Estimated by a model fitted to DFT

surrogate r²SCAN+rVV10 gives MoP(10-11) with a VN(100) overlayer a work of separation of 2.32 J/m^2. surrogate r²SCAN+rVV10 predicts that TaNi2(110) with a CrB4(101) overlayer has a work of separation of 4.61 J/m^2. surrogate r²SCAN+rVV10 gives VIr3(100) with a ZrAl3(001) overlayer a work of separation of 6.52 J/m^2. surrogate r²SCAN+rVV10 gives Fd-3m La2Zr2O7(110) on P21/m PbTi3O7(100) a work of separation of 1.35 J/m^2. surrogate r²SCAN+rVV10 gives P-4m2 Ga2AsP(100) [zincblende (110)] on P63/mmc Li3As(10-10) a work of separation of 0.71 J/m^2. surrogate r²SCAN+rVV10 predicts that RbSmSe2(10-14) with a body-centered cubic W(110) overlayer (remark: this method failed a lab check: work of separation) has a work of separation of 1.53 J/m^2. surrogate r²SCAN+rVV10 predicts that P63/mmc Ta4AlC3(0001) on C2/c SrAl4O7(110) (remark: this method failed a lab check: work of separation) has a work of separation of 1.85 J/m^2. surrogate r²SCAN+rVV10 gives I4/mmm HfH2(101) on P63/mmc Zr2InN(10-10) a work of separation of 1.37 J/m^2. surrogate r²SCAN+rVV10 gives P21 HfZrO4(001) [ferroelectric hafnia (100)] on I4/mmm Ba2HfS4(001) a work of separation of 0.98 J/m^2. surrogate r²SCAN+rVV10 gives MoP(0001) with a Sc5Si3(10-10) overlayer a work of separation of 4.38 J/m^2. surrogate r²SCAN+rVV10 predicts that VTc(111) with a Mo(100) overlayer has a work of separation of 5.16 J/m^2. surrogate r²SCAN+rVV10 predicts that Imma BaAg2(121) on Fd-3m LaMg2(100) has a work of separation of 1.36 J/m^2.